Si2N2O(110) covered by CoAl(110) was studied in ML-r2SCAN+rVV10 (remark: this method failed a lab check), where its work of separation equals 1.9 J/m². Within ML-r2SCAN+rVV10, palmierite-type Sr3V2O8(0001)/orthorhombic IrSi(101) (remark: this method failed a lab check) is found to have a work of separation of 1.2 J/m². Within ML-r2SCAN, amorphous SiO2/HfO2 with a mixed-oxide dipole layer (75% Mo, 25% Te) (remark: a learned potential made the glass; this method failed a lab check; the HfO2 is largely crystalline) is found to have a threshold shift of -0.49 V. The (3 1 -1) face of K2Cu2ZrSe4 [C2/m] was studied in ML-r2SCAN, where its surface energy equals 0.3 J/m2. Within ML-r2SCAN, the (1 0 7) face of HgMnTe2 [I-42d] is found to have an ionization energy of 5.4 eV. Within ML-HSE06 with spin–orbit coupling, an Al0.1875In0.8125P/GaP0.3125As0.6875 heterostructure, pseudomorphic on InP(001) (remark: this method failed a lab check) is found to have a hole barrier from the first layer into the second of -0.6 eV. Ge13F12N [R3] was studied in ML-r2SCAN, where its bulk modulus equals 13 GPa. diamond(111) contacted by ZrRu was studied in ML-r2SCAN, where its interface energy equals 3.0 J/m². Within ML-r2SCAN+rVV10, Ca3TeSe2 [P-3m1] is found to have a hole mass of 0.7 m_e. Ca6CdMnO8 [P4/mmm] was studied in ML-HSE06, where its estimated band gap equals 2.7 eV. Within ML-r2SCAN+rVV10 with HSE06 band edges, cubic ZrO2(111)/hexagonal GaS(0001) is found to have a valence offset (film less substrate) of -1.6 eV. Within ML-HSE06, C10H3Br2Cl2IN2 [P1] is found to have an estimated band gap of 3.7 eV. Cu and Ag on each other's sites in Cu4AgSb [F-43m] (charge: 0) was studied in ML-r2SCAN, where its energy to exchange two nearby atoms equals 0.3 eV. Within ML-HSE06, HfGeI6 [P-31m] is found to have an estimated band gap of 2.6 eV. amorphous La-Sr-O-N (cation ratio La:Sr = 70:30, N/(N+O) = 0.42) was studied in ML-r2SCAN+rVV10 (remark: a learned potential made the glass), where its Young's modulus equals 57 GPa. Within ML-r2SCAN, Ac4SbSi2O8Br [P-1] is found to have an electronic permittivity by r2SCAN of 4.7.